Surrogate-model predictions

Pca21 HfO2(100) on Cmcm Ca3VN3(100) by ML-estimated r2SCAN+rVV10 -> interface separation energy 1.5 J m⁻²
La2Zr2O7 (110)/Rb2S3 (100) junction by ML-estimated r2SCAN+rVV10 -> interface separation energy 0.5 J m⁻²
I4/mmm Sr2TiO4(001) on I-42m Cu2CdSnS4(001) by ML-estimated r2SCAN+rVV10 -> interface separation energy 0.8 J m⁻²
Tl (10-11)/Nb2Se3 (10-1) junction by ML-estimated r2SCAN+rVV10 -> interface separation energy 0.7 J m⁻²
Fm-3m NbC(100) on Fm-3m Yb(110) by ML-estimated r2SCAN+rVV10 -> interface separation energy 1.6 J m⁻²
Fm-3m HfN(100) on I-42d MgGeP2(110) by ML-estimated r2SCAN+rVV10 (remark: this method failed a lab check: work of separation) -> interface separation energy 1.8 J m⁻²
YNi2 (110)/NbFeSb (110) junction by ML-estimated r2SCAN+rVV10 (remark: this method failed a lab check: work of separation) -> interface separation energy 3.2 J m⁻²
Cu3Al (001)/ZrNi3 (10-11) junction by ML-estimated r2SCAN+rVV10 -> interface separation energy 4.1 J m⁻²